Values estimated by a neural network for materials that may not exist:

* SrGa2AgTe4MoS4 (space group P3): ML-r2SCAN+rVV10 energy separation to the next valence band of the same spin 0.07 eV
* C16H16ClNO2 (space group P-1): ML-r2SCAN shifted to the HSE06 gap birefringence Δn at long wavelengths 0.4